Surrogate-model predictions for real and hypothetical materials (not calculations).

We ran ML-r²SCAN on Ta6NbAl (Cmmm) and found that its A_U is 0.4.